| Crystal | Space group | Functional | Bulk modulus under hydrostatic loading [GPa] |
|---|---|---|---|
| TaNbMoAl | P4mm | ML-r2SCAN | 186 |
| Hf4BN2 | C2/m | ML-r2SCAN | 205 |
| Nb5Cd5Fe6 | P2 | ML-r2SCAN | 113 |
| Ba5Mo2Se3O20 | P-1 | ML-r2SCAN | 51 |
| LuAl4Se5 | Immm | ML-r2SCAN | 43 |
| Ca5Pt2Au2 | Cmce | ML-r2SCAN | 51 |
| Sc2Ti5V5In3W5 | P3m1 | ML-r2SCAN | 140 |
| Li4YSi2Pd6 | Aea2 | ML-r2SCAN | 98 |
| Mn6Ba2O | P-3m1 | ML-r2SCAN | 45 |
| Fe3Hg | Pm-3n | ML-r2SCAN | 132 |
| Sc3AuIr2Sn3 | P-62m | ML-r2SCAN | 129 |
| Er2RuZn2 | C2/m | ML-r2SCAN | 82 |
| B10H12CdO8 | C2/c | ML-r2SCAN+rVV10 | 15 |
| La2ZnAu3Al4 | P-4m2 | ML-r2SCAN | 98 |
| MgAg6Al5 | Cmmm | ML-r2SCAN | 97 |
| C3H12Mg2N6O7S | C2/c | ML-r2SCAN+rVV10 | 35 |
| Tl2MoCl6 | I4/mmm | ML-r2SCAN+U+rVV10 | 23 |
| Ho3Zn2Ge2 | C2/m | ML-r2SCAN | 81 |
| Sr2GeO3 | P1 | ML-r2SCAN | 65 |
| RhAu2Al5 | I4/mmm | ML-r2SCAN | 137 |
| NaI | Fm-3m | ML-r2SCAN+rVV10 | 19 |
| Os2Al | I4/mmm | ML-r2SCAN | 295 |
| Cs15V8Mo3Ir4 | P4/mmm | ML-r2SCAN | 16 |
| CuInAl2 | R-3m | ML-r2SCAN | 80 |
| Nb11N16 | P-6m2 | ML-r2SCAN | 279 |
| Cr7Te8 | C2/m | ML-r2SCAN | 56 |
| Hf3VMo2As8C4 | Cm | ML-r2SCAN | 133 |
| Zr9Te2 | I41/amd | ML-r2SCAN | 99 |
| TaOBr3 | C2 | ML-r2SCAN+rVV10 | 16 |
| V6Mo5Rh | Immm | ML-r2SCAN | 242 |
| ZrVZn2Ag2 | P-1 | ML-r2SCAN | 103 |
| Sr4ZrZnAsPPt12 | P-62m | ML-r2SCAN | 136 |